Machine-learning estimates, not calculations

Within surrogate r²SCAN+rVV10, a film of FeB-type ZrGe(010) on MAX-phase V2GaC(0001) is found to have a work of separation of 4.02 J/m².